Surrogate-model predictions

Nb3Al2C(100) [P4132] with a GdSb(100) [Fm-3m] overlayer was studied in surrogate r2SCAN+rVV10, where its work per unit area to separate the interface into two free surfaces equals 2.5 J/m2.
ZrTe3(001) [P21/m] with a HfRu(110) [Pm-3m] overlayer was studied in surrogate r2SCAN+rVV10, where its work per unit area to separate the interface into two free surfaces equals 1.81 J/m2.
Within surrogate r2SCAN+rVV10, NaI(110) [Fm-3m] with a Mo3Ge(100) [Pm-3n] overlayer (remark: this method failed a lab check: work of separation) is found to have a work per unit area to separate the interface into two free surfaces of 0.73 J/m2.
Within surrogate r2SCAN+rVV10, MgAl2C2(0001) [P-3m1] with a SiO2(101) [I-42d] overlayer is found to have a work per unit area to separate the interface into two free surfaces of 1.37 J/m2.
Within surrogate r2SCAN+rVV10, MnIr(112) [P4/mmm] with a CoAl(110) [Pm-3m] overlayer is found to have a work per unit area to separate the interface into two free surfaces of 3.97 J/m2.
F-43m Li2AgSb(100) on Pnma Ca2Ge(100) was studied in surrogate r2SCAN+rVV10, where its work per unit area to separate the interface into two free surfaces equals 1.44 J/m2.
Rh(111) deposited on wurtzite-type AlN(10−10) was studied in surrogate r2SCAN+rVV10 (remark: this method failed its lab check), where its reversible work per unit area to separate the interface into two free surfaces equals 2.85 J/m2.
I4/mmm HfH2(112) on P63/mmc Co(10-11) was studied in surrogate r2SCAN+rVV10, where its work per unit area to separate the interface into two free surfaces equals 3.34 J/m2.